| Crystal | Space group | Functional | Elastic constant C13 [GPa] |
|---|---|---|---|
| GaAgMg3 | Imm2, #44 | ML-r2SCAN | 39 |